Machine-learning estimates, not calculations

At the surrogate HSE06 level, F on O's site next to Nb on Hf's site in HfO2 [Pca21] shows a binding energy (positive if they attract) (F_O(+1) + Nb_Hf(+1) → F_O–Nb_Hf(+2)) of -0.19 eV.